{"formula": "KLuO(SO4)", "sg": "P-1", "case": "(010) facet", "xc": "ML-DFT-r2SCAN", "ionization potential [eV]": 5.92}
{"formula": "BSnIrO6", "sg": "P-31c", "xc": "ML-DFT-r2SCAN", "formation energy [eV per atom]": -1.52}
{"formula": "KNdS2O8(40-1)", "sg": "C2", "xc": "ML-DFT-r2SCAN", "remark": "4f levels left out", "ionization potential [eV]": 7.30}
{"formula": "Ca2VO(PO4)2", "sg": "Cc", "xc": "ML-r2SCAN+U", "mean electron effective mass [electron masses]": 4.3}
{"formula": "Zr2ZnGe2", "sg": "Cc", "xc": "ML-DFT-r2SCAN", "predicted band gap [eV]": 0.00}
{"formula": "non-crystalline (ZrO2)0.93(Al2O3)0.07", "xc": "ML-r2SCAN with HSE06's shift", "remark": "a learned potential made the glass; this method failed a lab check", "predicted Tauc gap [eV]": 5.14}
{"formula": "non-crystalline 34.2In2O3·49.7ZnO·16.1SiO2", "xc": "ML-r2SCAN+rVV10", "remark": "a learned potential made the glass", "formation energy [eV/atom]": -1.88}
{"formula": "TiAl(101) deposited on tetragonal zirconia-structured HfO2(001)", "xc": "ML-r2SCAN+rVV10 with HSE06 band edges", "electron barrier [eV]": 1.47}
{"formula": "Hf3V/amorphous HfO2 gate stack, interfacial oxygen 7 nm⁻²", "xc": "ML-DFT-r2SCAN", "remark": "a learned potential made the glass", "unrelaxed work of separation [J/m²]": 3.16}
{"formula": "MnAuF5", "sg": "P-1", "xc": "ML-DFT-r2SCAN", "remark": "without LO-TO splitting", "highest zone-center phonon frequency [cm⁻¹]": 560}
{"formula": "V5NiGa2", "sg": "P-4m2", "xc": "ML-DFT-r2SCAN", "formation energy [eV per atom]": -0.26}
{"formula": "zinc germanium nitride", "sg": "Pmc2_1", "case": "point defect Na_Ge", "xc": "an ML model of the study of a defect (r2SCAN, against HSE06's band edges)", "remark": "further charges may be stable", "defect's formation energy in mid-gap, under the growth that favours it [eV]": 4.84}
{"formula": "ordered Hg0.25Zn0.75Se", "sg": "Pmn2_1", "case": "point defect Se_Zn", "xc": "ML-r2SCAN+rVV10 with HSE06 band edges", "remark": "further charges may be stable", "transition level above valence band (+1/0) [eV]": 0.44}
{"formula": "V3Ir contact to N-terminated diamond(110)", "xc": "ML-DFT-r2SCAN", "interface energy [J/m²]": 4.83}
{"formula": "BaSr3Ag", "sg": "Pm-3m", "xc": "ML-DFT-r2SCAN", "plasma frequency [eV]": 2.44}
{"formula": "calcium selenide", "sg": "Fm-3m", "case": "point defect Ca_i, in the growth regime where the defect forms most readily", "xc": "ML-r2SCAN with HSE06 band edges", "remark": "further charges may be stable", "formation energy with Fermi level in mid gap [eV]": 2.17}
{"formula": "Cu(111) on Zr-ended CaZrO3(010) (orthorhombic perovskite structure)", "xc": "ML-r2SCAN+rVV10 with HSE06 band edges", "electron barrier [eV]": 2.31}
{"formula": "SrGeTeO5", "sg": "C2/c", "xc": "ML-DFT-r2SCAN", "formation energy [eV per atom]": -1.95}
{"formula": "Ir(001) deposited on TaSi2(10−11)", "xc": "ML-r2SCAN+rVV10", "remark": "this method failed a lab check", "work of separation [J/m²]": 5.17}
{"formula": "Sc2AlB", "sg": "C2/c", "xc": "ML-DFT-r2SCAN", "predicted band gap [eV]": 0.00}
{"formula": "Sc3In2Ga3O12", "sg": "Ia-3d", "xc": "ML-r2SCAN, quasi-harmonic to first order", "mean linear thermal expansion at 300 K by r2SCAN [10⁻⁶/K]": 9.2}
{"formula": "HfRh8Ga2", "sg": "Cmmm", "xc": "ML-DFT-r2SCAN", "predicted band gap [eV]": 0.00}
{"formula": "Y9Ga12Fe8Ni4", "sg": "Immm", "xc": "ML-DFT-r2SCAN", "bulk modulus [GPa]": 96}
{"formula": "Pt3In contact to Ga2AsP(001)", "xc": "ML-DFT-r2SCAN", "interface energy [J/m²]": 0.21}
{"formula": "scandium niobate", "sg": "P2/c", "case": "point defect Sc_i", "xc": "ML-r2SCAN with HSE06 band edges", "remark": "further charges may be stable", "transition level above valence band (0/-1) [eV]": 4.57}
{"formula": "MgGeN2", "sg": "Pna21", "case": "Mg migration by the vacancy mechanism, charge: 2, path: the easiest", "xc": "ML-HSE06 on a learned potential's paths", "migration barrier [eV]": 0.85}
{"formula": "Ta2Te9", "sg": "Fd-3m", "case": "point defect Sn_Te", "xc": "ML-r2SCAN+rVV10 with HSE06 band edges", "remark": "further charges may be stable", "transition level above valence band (0/-1) [eV]": 0.43}
{"formula": "Nb on GaP(001)", "xc": "ML-DFT-r2SCAN", "interface energy [J/m²]": -0.41}
{"formula": "Si2CN4(100) on a Ca3VN3(100) substrate", "xc": "ML-r2SCAN+rVV10 with HSE06 band edges", "valence offset (film less substrate) [eV]": -2.60}
{"formula": "LiCoPO4", "sg": "C2/c", "xc": "ML-r2SCAN+U", "hole mass [m_e]": 5.7}
{"formula": "MgB2(10-11)/AgInSe2(110) junction", "xc": "ML-r2SCAN+rVV10", "remark": "this method failed a lab check", "work of separation [J/m²]": 1.27}
{"formula": "Hf3Zr3CuSe2N7", "sg": "P-1", "xc": "ML-DFT-r2SCAN", "remark": "without LO-TO splitting", "highest zone-center phonon frequency [cm⁻¹]": 696}